Estimates for ideal, clean interfaces

Nb₃Al₂C(100)/BaTiF₆(101̄0) interface
functional: ML-predicted r2SCAN+rVV10
remark: this method failed a lab check: work of separation
work of separation: 1.02 J/m²

Pr(0001)/Ca₃GeO(121) interface
functional: ML-predicted r2SCAN+rVV10
remark: this method failed a lab check: work of separation
work of separation: 1.05 J/m²

I4/mcm Nb5Si3(101) on Pmmn CuTe(001)
functional: ML-predicted r2SCAN+rVV10
work of separation: 1.53 J/m²

Nd(0001)/Ga₂Se₃(010) interface
functional: ML-predicted r2SCAN+rVV10
remark: this method failed a lab check: work of separation
work of separation: 2.02 J/m²